Throughout this document, values are a machine-learned model's estimates of what the named functional would produce, not calculations or measurements. Some random noise has been added.

Estimated r²SCAN puts the segregation energy (negative when the best interface site is more stable than a site inside the semiconductor) for an extra lithium atom between lattice sites at the ZrGe/Si(001) interface (remark: an idealized interface) at -1.1 eV.
When an interstitial tungsten atom sitting between the Nb3Ge film and the Si(111) surface (remark: an idealized interface) is treated with estimated r²SCAN, the minimum segregation energy (interface minus semiconductor interior, at the most favourable site) is -2.7 eV.
For a system consisting of the Hf5Si3/SiGe(110) heterointerface hosting substitutional zinc (remark: an idealized interface), the estimated r²SCAN segregation energy (final minus initial energy as the dopant leaves the semiconductor interior for the best interface site) is about -1.5 eV.
Within estimated r²SCAN, the interface segregation energy (lowest-energy interface site minus semiconductor bulk site) for a single vanadium interstitial where PtGa2 meets Ge(111) (remark: an idealized interface) comes to about -3.51 eV.
For a system consisting of indium at a site normally held by Ge sitting between the Zr2Si film and the Ge(001) surface (remark: an idealized interface), the estimated r²SCAN solute segregation energy (energy with the dopant at its preferred interface site less that with it in the semiconductor) is -1.32 eV.
In this work, the dopant segregation energy (positive if the dopant prefers the semiconductor interior to every interface site) for the F_i defect at the interface that Si(111) forms with ZrIr3 (relaxed from COD 1523584) (remark: an idealized interface) at the estimated r²SCAN level is -1.69 eV.
For the Sb/Si(001) interface with the B_i defect (remark: an idealized interface), the interface segregation energy (referenced to the dopant inside the semiconductor, negative if the best interface site attracts it) at the estimated r²SCAN level of theory is -2.5 eV.
For reference, the estimated r²SCAN segregation energy (minimum dopant energy over interface sites minus its energy within the semiconductor) for an interstitial tungsten atom sitting between the V film and the Si(110) surface (remark: an idealized interface) is -3.52 eV.
Q: What is the estimated r²SCAN minimum segregation energy (interface minus semiconductor interior, at the most favourable site) for interstitial nickel at the plane of contact between Ir and SiGe(110) (remark: an idealized interface)? A: about -1.2 eV.
The best-site segregation energy obtained with estimated r²SCAN for interstitial chromium at the ScGe/Ge(001) interface (remark: an idealized interface) is about -1.9 eV.
Entry for one indium atom in place of a host Si atom in the interfacial region of Pd/Si(110) (remark: an idealized interface): estimated r²SCAN dopant segregation energy (positive if the dopant prefers the semiconductor interior to every interface site) = -1.8 eV.
The estimated r²SCAN number for the segregation energy (negative when the best interface site is more stable than a site inside the semiconductor) of FeB4 on SiGe(001) with an interstitial tungsten atom at the interface (remark: an idealized interface) is -2.3 eV.
